Estimated by a model fitted to DFT

estimated HSE06 run on polar orthorhombic HfO2, V_Hf-Be_i complex finished: charge-conserving binding energy for v_Hf(-4) + Be_i(0) → v_Hf–Be_i(-4) = 1.42 eV
ML-HSE06 run on 4H-SiC (P63mc), C_Si substitution next to interstitial iron finished: E_B (neutral) = 0.91 eV
ML-predicted HSE06 run on α-quartz SiO2, Sr_Si-V_Si complex finished: binding energy (positive if they attract) (Fermi level at the valence band's top) = 4.59 eV
ML-HSE06 run on β-Ga2O3, nearest-neighbor pair of Mo at a Ga site and substitutional Fe on the Ga sublattice finished: fixed-charge binding energy (q = +3) = -0.03 eV
surrogate HSE06 run on corundum (Al2O3), Mn at an interstitial site adjacent to Ge at a site normally held by Al finished: binding energy (positive if they attract) (Ge_Al(+1) + Mn_i(+2) → Ge_Al–Mn_i(+3)) = -0.81 eV
ML-estimated HSE06 run on wurtzite GaN, oxygen atom at an interstitial site beside a beryllium interstitial finished: binding energy (positive if they attract) (Be_i(+2) + O_i(0) → Be_i–O_i(+2)) = 0.81 eV